Surrogate-model predictions

[ML-estimated HSE06] monoclinic HfO2, Cr at an interstitial site and In at a site normally held by Hf on neighbouring sites (remark: shallow levels aren't counted): transition level above valence band (+3/+2) = 1.36 eV